compound; space group; case; method; result
(101) HfIrGe surface; Pnma, orthorhombic; -; ML-RPBE; adsorption energy of S by RPBE -2.35 eV
bismuth sulphide (Bi2S3); Fddd, orthorhombic; (001) surface plane; an ML model of the study of adsorption in HSE06+D4 (starting from r2SCAN's structures); adsorption energy of CO by HSE06+D4 -0.22 eV
(111) SrGa2Te4 surface; Fddd, orthorhombic; -; an ML model of the study of adsorption in HSE06+D4 (starting from r2SCAN's structures); adsorption energy of H by HSE06+D4 0.69 eV
(2-15) V6MoCr3 surface; P1, triclinic; -; ML-RPBE; adsorption energy of CH3 by RPBE -0.09 eV
(110) Mo8Al surface; I4/mmm, tetragonal; -; an ML model of the study of adsorption in HSE06+D4 (starting from r2SCAN+rVV10's structures); adsorption energy of CO by HSE06+D4 -2.41 eV
(100) Ba2ZnIn2 surface; C2/m, monoclinic; -; an ML model of the study of adsorption in HSE06 (starting from r2SCAN's structures); adsorption energy of N by HSE06 -0.22 eV
(010) AlSi2C2P surface; Pmn21, orthorhombic; -; an ML model of the study of adsorption in HSE06 (starting from r2SCAN's structures); adsorption energy of S by HSE06 -0.53 eV
Sr4Ge12Pd3Pt; C2/m; (10-1) surface; an ML model of the study of adsorption in HSE06 (starting from r2SCAN+rVV10's structures); adsorption energy of O by HSE06 -0.61 eV
(100) Ti3Sc3Si5 surface; C2/m, monoclinic; -; ML-RPBE; adsorption energy of CO by RPBE -1.82 eV
(100) Li3Mn3Cu2SnO17 surface; C2/c, monoclinic; -; ML-RPBE; adsorption energy of COOH by RPBE -0.48 eV
(110) Hf3Ge surface; P42/n, tetragonal; -; ML-r2SCAN; adsorption energy of H by r2SCAN -1.09 eV
(10-1) KNaSi2O5 surface; P-1, triclinic; -; ML-RPBE; adsorption energy of N by RPBE 2.68 eV
Sr4Hf3O10; I4/mmm; (100) surface; an ML model of the study of adsorption in HSE06+D4 (starting from r2SCAN's structures); adsorption energy of F by HSE06+D4 0.00 eV
(010) Cd3SSe2 surface; Cc, monoclinic; -; an ML model of the study of adsorption in HSE06 (starting from r2SCAN+rVV10's structures); adsorption energy of S by HSE06 1.00 eV
Ba2RhCu; P63/mmc; (10-17) surface; an ML model of the study of adsorption in HSE06+D4 (starting from r2SCAN's structures); adsorption energy of H by HSE06+D4 -0.70 eV
diiron nickel tetraoxide (NiFe2O4); Fd-3m, cubic; (100) surface plane; an ML model of the study of adsorption in HSE06 (starting from r2SCAN's structures); adsorption energy of F by HSE06 0.29 eV
Y5Sc3Se8; R-3m; (02-21) surface; ML-r2SCAN; adsorption energy of H by r2SCAN -0.29 eV
(101) LaZnAl2 surface; Pnma, orthorhombic; -; an ML model of the study of adsorption in HSE06 (starting from r2SCAN's structures); adsorption energy of H by HSE06 -0.62 eV
HfSn7BMoAu5; P6/mmm; (21-30) surface; ML-r2SCAN; adsorption energy of H by r2SCAN -0.34 eV
(101) Sr8La2Sb5Au3 surface; I4mm, tetragonal; -; an ML model of the study of adsorption in HSE06+D4 (starting from r2SCAN's structures); adsorption energy of H by HSE06+D4 -0.94 eV
BeP2; I41/a; (001) surface; ML-RPBE; adsorption energy of O by RPBE -0.37 eV
(10-14) BaHfAs2 surface; R-3m, rhombohedral; -; ML-RPBE; adsorption energy of CO by RPBE -0.59 eV
(001) Sr2BiP3O11 surface; P-1, triclinic; -; an ML model of the study of adsorption in HSE06+D4 (starting from r2SCAN's structures); adsorption energy of OH by HSE06+D4 2.27 eV
(111) YLa7 surface; Fm-3m, cubic; -; ML-r2SCAN; adsorption energy of Cl by r2SCAN -3.19 eV
Ga14TcSiN16; Cm; (021) surface; an ML model of the study of adsorption in HSE06 (starting from r2SCAN+rVV10's structures); adsorption energy of S by HSE06 -1.08 eV
ScTh2GeSi4; Cmcm; (010) surface; ML-RPBE; adsorption energy of C by RPBE 2.54 eV
(110) Ga2SnTe surface; I-42d, tetragonal; -; ML-RPBE; adsorption energy of H by RPBE 0.29 eV
(0001) Ba3SrRh2O9 surface; P-3m1, trigonal; -; ML-RPBE; adsorption energy of H by RPBE -1.11 eV
(001) Ti3PdB4 surface; Pmmm, orthorhombic; -; an ML model of the study of adsorption in HSE06 (starting from r2SCAN's structures); adsorption energy of OH by HSE06 -0.70 eV
(0001) LaThC surface; R3m, rhombohedral; -; ML-RPBE; adsorption energy of OH by RPBE -2.20 eV
(100) NdLu4FeO9 surface; Pnma, orthorhombic; -; an ML model of the study of adsorption in HSE06+D4 (starting from r2SCAN's structures); adsorption energy of CH3 by HSE06+D4 0.33 eV
(100) BeCdSn2As4 surface; I-4, tetragonal; -; ML-RPBE; adsorption energy of CO by RPBE -0.44 eV